Task: estimate the ML-r2SCAN result for Cs₃TaO₄ (Pnma, No. 62).
Answer: predicted band gap 4.4 eV